Estimated by a model fitted to DFT

alpha-GaN, Al occupying one Ga site as a nearest neighbour of As substituting for Ga / ML-predicted HSE06 (remark: shallow levels aren't counted) / distance of the +2/0 level below the conduction band: 0.73 eV
wurtzite ZnO in P63mc, interstitial cobalt beside tin in place of one zinc atom / surrogate HSE06 (remark: shallow levels aren't counted) / transition level for +3/+1 relative to the VBM: 1.79 eV